Surrogate-model predictions

With ML-predicted r2SCAN+rVV10, we obtain for the tetragonal Mo2N(001)/cubic SrMg(110) interface a W_sep of 2 J m-2. Calculations on the tetragonal NbIr(110)/trigonal Ce2N2Se(01-11) interface with ML-predicted r2SCAN+rVV10 (remark: this method failed a lab check: work of separation) yield a W_sep of 2.7 J m-2. With ML-predicted r2SCAN+rVV10, we obtain for P6322 Ni3N(0001) on Pm-3m VIr3(100) a W_sep of 5.6 J m-2. Calculations on the hexagonal BN(0001)/rhombohedral KLaS2(0001) interface with ML-predicted r2SCAN+rVV10 yield a W_sep of 0.2 J m-2. Calculations on the cubic Co(111)/tetragonal TiH2(101) interface with ML-predicted r2SCAN+rVV10 yield a W_sep of 3.5 J m-2. Calculations on the cubic VN(100)/cubic KMgF3(100) interface with ML-predicted r2SCAN+rVV10 (remark: this method failed a lab check: work of separation) yield a W_sep of 1.2 J m-2. With ML-predicted r2SCAN+rVV10, we obtain for the hexagonal Er(0001)/cubic BeSe(110) interface (remark: this method failed a lab check: work of separation) a W_sep of 1.6 J m-2. With ML-predicted r2SCAN+rVV10, we obtain for the cubic HoTl(100)/cubic LuS(100) interface a W_sep of 2 J m-2. Calculations on the orthorhombic Zn2SnO4(100) [spinel (110)]/cubic SrO(100) interface with ML-predicted r2SCAN+rVV10 yield a W_sep of 1.4 J m-2. With ML-predicted r2SCAN+rVV10, we obtain for P63/mmc Zn(0001) on P6/mmm NbAu2(10-11) a W_sep of 2.4 J m-2. With ML-predicted r2SCAN+rVV10, we obtain for the hexagonal Ti2GaC(0001)/cubic PdCu3(111) interface a W_sep of 4.5 J m-2. With ML-predicted r2SCAN+rVV10, we obtain for F-43m TmNiSb(110) on P63/mmc SrCuAs(10-10) a W_sep of 1.4 J m-2. With ML-predicted r2SCAN+rVV10, we obtain for the rhombohedral KNO3(11-20)/rhombohedral NaRhO2(10-14) interface a W_sep of 0.8 J m-2. Calculations on the orthorhombic Pt3Ge2(001)/monoclinic YTaO4(11-1) interface with ML-predicted r2SCAN+rVV10 (remark: this method failed a lab check: work of separation) yield a W_sep of 0.5 J m-2. Calculations on the cubic Pd13Te3(100)/cubic ThRh3(100) interface with ML-predicted r2SCAN+rVV10 yield a W_sep of 3.5 J m-2. Calculations on the cubic LaSn3(100)/tetragonal Ca4P2O(001) interface with ML-predicted r2SCAN+rVV10 (remark: this method failed a lab check: work of separation) yield a W_sep of 1 J m-2. Calculations on Sr(001) on Mo-ended MoB2(0001) (rhombohedral MoB2 structure) with ML-predicted r2SCAN+rVV10 (remark: this method has passed no lab check, and failed one on pairs that react) yield a W_sep of 1.8 J m-2. Calculations on a film of Li(110) on ZrC(110) (rock salt structure) with ML-predicted r2SCAN+rVV10 (remark: this method has passed no lab check, and failed one on pairs that react) yield a W_sep of 2.3 J m-2. Calculations on the orthorhombic W2C(101)/tetragonal BaSe3(100) interface with ML-predicted r2SCAN+rVV10 (remark: this method failed a lab check: work of separation) yield a W_sep of 2.9 J m-2. With ML-predicted r2SCAN+rVV10, we obtain for the orthorhombic Cu2SnTe3(010)/hexagonal Si3N4(11-20) interface (remark: this method failed a lab check: work of separation) a W_sep of 1.1 J m-2. Calculations on the cubic FeNi3(100)/tetragonal BaSrTi2O6(110) [perovskite (100)] interface with ML-predicted r2SCAN+rVV10 (remark: this method failed a lab check: work of separation) yield a W_sep of 2.4 J m-2. Calculations on the orthorhombic MoP2(010)/tetragonal PtS(110) interface with ML-predicted r2SCAN+rVV10 (remark: this method failed a lab check: work of separation) yield a W_sep of 1.8 J m-2. Calculations on I-4 Ni3P(100) on C2/m CuAl(001) with ML-predicted r2SCAN+rVV10 yield a W_sep of 3.4 J m-2. Calculations on a film of CuAu(101) on V-ended V3Si(111) (A15 structure) with ML-predicted r2SCAN+rVV10 (remark: this method has passed no lab check, and failed one on pairs that react) yield a W_sep of 3.5 J m-2.